- rhombohedral BaCu$_{2}$Sn (R$\bar{3}$m, No. 166): ML-DFT (r2SCAN) intraband plasma frequency 4.34 eV
- tetragonal LuRh$_{4}$B$_{4}$ (P4$_{2}$/nmc, No. 137): ML-DFT (r2SCAN) intraband plasma frequency 3.73 eV
- tetragonal HfAgNi (I4mm, No. 107): ML-DFT (r2SCAN) intraband plasma frequency 4.25 eV
- W2V3Al (R-3m): ML-DFT (r2SCAN) intraband plasma frequency 3.40 eV
- Ti3NiMg2C (Fd-3m): ML-DFT (r2SCAN) intraband plasma frequency 1.67 eV
- tetragonal La$_{2}$Rh$_{4}$ZnP$_{3}$ (P$\bar{4}$m2, No. 115): ML-DFT (r2SCAN) intraband plasma frequency 3.16 eV
- tetragonal FePt$_{6}$Zn (P4/mmm, No. 123): ML-DFT (r2SCAN) intraband plasma frequency 5.18 eV
- Y3Ru2Cu (P4/mmm): ML-DFT (r2SCAN) intraband plasma frequency 4.75 eV
- tetragonal BaSrTh$_{2}$ (P4/mmm, No. 123): ML-DFT (r2SCAN) intraband plasma frequency 2.93 eV
- orthorhombic NiRhPt$_{2}$ (Cmmm, No. 65): ML-DFT (r2SCAN) intraband plasma frequency 7.12 eV
- SrAu3 (Pmmm): ML-DFT (r2SCAN) intraband plasma frequency 5.33 eV
- MnV4Te2S3 (P-1): ML-DFT (r2SCAN) intraband plasma frequency 0.89 eV
- ZrFe2 (P63/mmc): ML-DFT (r2SCAN) intraband plasma frequency 3.02 eV
- CuSc (Pm-3m): ML-DFT (r2SCAN) intraband plasma frequency 5.58 eV
- Sc4RhAu3 (Pmmm): ML-DFT (r2SCAN) intraband plasma frequency 5.49 eV
- tetragonal SrPtGe$_{2}$B (I4mm, No. 107): ML-DFT (r2SCAN) intraband plasma frequency 4.49 eV
- rhombohedral Th$_{2}$Mn$_{5}$InSe$_{12}$ (R3, No. 146): ML-r2SCAN+U intraband plasma frequency 1.08 eV
- orthorhombic Y$_{5}$Sn$_{6}$Ge$_{9}$Pt$_{2}$Au$_{3}$ (Pbcm, No. 57): ML-DFT (r2SCAN) intraband plasma frequency 3.08 eV
- monoclinic LaCo$_{2}$Si$_{2}$ (P2$_{1}$/c, No. 14): ML-DFT (r2SCAN) intraband plasma frequency 2.17 eV
- orthorhombic Mg$_{2}$Y$_{3}$Cu$_{3}$ (Pmmm, No. 47): ML-DFT (r2SCAN) intraband plasma frequency 3.84 eV
- tetragonal SrHf$_{9}$In$_{2}$BiSb$_{2}$ (P4/mmm, No. 123): ML-DFT (r2SCAN) intraband plasma frequency 2.74 eV
- triclinic La$_{12}$In$_{3}$Fe$_{3}$Ir$_{2}$ (P$\bar{1}$, No. 2): ML-DFT (r2SCAN) intraband plasma frequency 1.50 eV
- cubic LaAg$_{4}$Sn (F$\bar{4}$3m, No. 216): ML-DFT (r2SCAN) r2SCAN plasma frequency 3.50 eV
- orthorhombic C$_{4}$RhPt$_{3}$ (Fmm2, No. 42): ML-DFT (r2SCAN) intraband plasma frequency 4.44 eV
- tetragonal Ba$_{3}$Cu$_{2}$Sb$_{2}$As$_{4}$Rh$_{3}$Au (P4/nmm, No. 129): ML-DFT (r2SCAN) intraband plasma frequency 3.79 eV
- LaRhPt4 (Cmmm): ML-DFT (r2SCAN) intraband plasma frequency 4.75 eV
- orthorhombic Sc$_{2}$TiPd$_{3}$ (Imma, No. 74): ML-DFT (r2SCAN) intraband plasma frequency 3.95 eV
- monoclinic Al$_{3}$O$_{4}$ (C2/c, No. 15): ML-DFT (r2SCAN) intraband plasma frequency 3.56 eV
- monoclinic MnTePt$_{3}$Se$_{8}$ (Pm, No. 6): ML-DFT (r2SCAN) r2SCAN plasma frequency 1.37 eV
- tetragonal Mg$_{3}$Pt$_{12}$Ga (P4/mmm, No. 123): ML-DFT (r2SCAN) intraband plasma frequency 5.07 eV
- orthorhombic Ni$_{5}$Zn$_{2}$Ge (Pbam, No. 55): ML-DFT (r2SCAN) intraband plasma frequency 3.02 eV
- cubic Eu$_{6}$Mg$_{2}$CdCu$_{22}$Pd$_{14}$ (Fm$\bar{3}$m, No. 225): ML-DFT (r2SCAN) intraband plasma frequency 3.04 eV